Sn(100)–TiAl-terminated Ti3AlN(001) interface by ML-r²SCAN+rVV10 (remark: this method failed a lab check) -> interfacial work of separation 2.1 J/m^2
AgMg(110)–PbF2(111) interface by ML-r²SCAN+rVV10 (remark: this method failed a lab check) -> interfacial work of separation 0.9 J/m^2
Cu3Au(111)–B-terminated Ta2B(001) interface by ML-r²SCAN+rVV10 (remark: this method failed a lab check) -> interfacial work of separation 3.5 J/m^2
Sb(0001)–HfN(001) interface by ML-r²SCAN+rVV10 (remark: this method failed a lab check) -> interfacial work of separation 1.3 J/m^2